A fitted model's guesses for possibly hypothetical materials (not calculations):

| Crystal | Space group | Case | Method | Remark | Result |
|---|---|---|---|---|---|
| melt-quenched amorphous Hf38.4B2.5O16.6N42.6 | - | - | ML-r²SCAN+rVV10 | a learned potential made the glass | ΔEf -2.23 eV per atom |
| Fd-3m SrPd2(111) on P63mc CdSe(10-10) | - | - | ML-r²SCAN+rVV10 | this method failed a lab check | work of separation per unit area 1.50 J m-2 |
| BaHf12Rh4 | Im-3 | - | ML-r²SCAN | - | bulk modulus 110 GPa |
| K2AgAu | Cmcm | - | ML-r²SCAN | - | predicted E_gap 0.00 eV |
| Ac3O27P3Ra6Ta3Y | P-1 | - | ML-r²SCAN | - | effective hole mass 9.0 m₀ |
| YCu5/AlAs(001) interface | - | - | ML-r²SCAN with HSE06 band edges | this method failed a lab check | n-type Schottky barrier 0.60 eV |
| In2O4Sr | Ibam | - | ML-r²SCAN+U and PBEsol+U | - | optical dielectric constant 4.33 |
| C4H14N2O10Te2V2 | P-1 | - | ML-r²SCAN+U | - | effective hole mass 5.4 m₀ |
| Hf | P6_3/mmc | single germanium impurity atom | ML-r²SCAN | - | solution energy E_sol (elemental solute reference) -0.63 eV |
| NO12Si3Y5 | P6_3/m | - | ML-r²SCAN | - | bulk modulus 138 GPa |
| ordered Al0.125Ga0.875Sb3O6 | C2/m | - | ML-r²SCAN+rVV10 | - | effective hole mass 6.2 m₀ |
| HfO4Sn | I4_1/amd | - | ML-r²SCANh | - | static dielectric constant ε0 21.0 |
| K2S5Zn2Zr | C2/m | F_{S} | ML-DD-RSH-CAM | further charges may be stable | transition level ε(0/−) measured from the VBM 2.63 eV |
| HI2La | P6_3/mmc | - | ML-r²SCAN+rVV10 | - | bulk modulus 22.9 GPa |
| amorphous SiO2/HfO2 with an oxide layer of 75% In and 25% Tb | - | - | ML-r²SCAN | a learned potential made the glass; this method failed a lab check; the HfO2 is largely crystalline | ΔVth -0.207 V |
| AlCr3S12U2 | P-3c1 | - | ML-r²SCAN+U | - | rigidity modulus 29.7 GPa |